Learned estimates of DFT results for real and hypothetical materials.

[ML-r2SCAN+rVV10 with HSE06 band edges] I4mm Pb2ZrTiO6 (110) [perovskite (100)] with a P213 CoSi (110) overlayer (remark: this method failed a lab check): electron barrier = 0.81 eV
[ML-r2SCAN+rVV10 with HSE06 band edges] I-42d AgAlSe2 (101) with a Fm-3m Cu (100) overlayer (remark: this method failed a lab check): electron barrier = 0.83 eV
[ML-r2SCAN+rVV10 with HSE06 band edges] R3c LiTaO3 (11-20) with an I41md NbAs (103) overlayer (remark: this method failed a lab check): electron barrier = 1.21 eV
[ML-r2SCAN+rVV10 with HSE06 band edges] Fm-3m Rh(111) on Ia-3 Gd2O3(110) (remark: this method failed a lab check; 4f levels left out): electron barrier = 2.43 eV
[ML-r2SCAN+rVV10 with HSE06 band edges] P63/mmc AuSn(10-11) on Fm-3m CeO2(110) (remark: this method failed a lab check): electron barrier = 0.77 eV
[ML-r2SCAN+rVV10 with HSE06 band edges] I-42d AgGaS2 (101) with a Pm-3m RuAl (110) overlayer (remark: this method failed a lab check): electron barrier = 0.84 eV
[ML-r2SCAN+rVV10 with HSE06 band edges] P21/c SrNb2O6 (101) with a Fm-3m Al (111) overlayer (remark: this method failed a lab check): electron barrier = 0.26 eV
[ML-r2SCAN+rVV10 with HSE06 band edges] R-3m RbSmS2 (0001) with a P63/mmc Zr (10-11) overlayer (remark: this method failed a lab check; 4f levels left out): electron barrier = 2.81 eV